Surrogate-model predictions for materials that may not exist (not calculations):

Compound & Space group & System & Functional & Result \\
\hline
Nb2ZnNi2Sb6Ir14 & Cm, No. 8 & - & ML-DFT-r2SCAN & density of states at the Fermi level with spin-orbit coupling 0.477 per eV per atom \\
SrCdAs2O5 & C2/c, No. 15 & - & ML-DFT-r2SCAN & predicted direct band gap deformation potential ∂Eg,dir/∂ln V -0.13 eV \\
In2IrGa & Amm2, No. 38 & - & ML-DFT-r2SCAN & unscreened free-carrier plasma energy ħω_p 5.24 eV \\
Y3ScBe12As12 & R-3, No. 148 & - & ML-r2SCAN+rVV10 & amorphous limit of the lattice thermal conductivity 1.12 W/m·K \\
Na6ZnSn2 & C2/m, No. 12 & - & ML-r2SCAN shifted to the HSE06 gap & birefringence at a wavelength of 589 nm 1.11 \\
Bi(CO3)F & P-62m, No. 189 & - & ML-r2SCAN shifted to the HSE06 gap with spin–orbit coupling & long-wavelength Δn 0.188 \\
CaZr8Ag3Sn4 & P-4m2, No. 115 & - & ML-DFT-r2SCAN & atomisation energy per atom including spin-orbit effects 4.57 eV per atom \\
Sc3Ti21In6Ag2 & P4/mmm & - & ML-DFT-r2SCAN & density of states at the Fermi level 0.75 per eV per atom \\
LiGe2TaSe4 & Ama2, No. 40 & - & ML-r2SCAN+rVV10 and r2SCAN & unsigned hydrostatic piezo coefficient dh 5.83 pC/N \\
Ti7As4 & C2/m & - & ML-DFT-r2SCAN & bulk resistivity × electron mean free path 26.8 ×10⁻¹⁶ Ω m² \\
SrGaH5 & Pnma, No. 62 & - & ML-DFT-r2SCAN & dimensionless Fröhlich hole–phonon coupling constant 3.04 \\
Na3SrMnN3 & R-3, No. 148 & at 300 kelvin & ML-DFT-r2SCAN & off-diagonal contribution to lattice thermal conductivity in percent 8.8 \\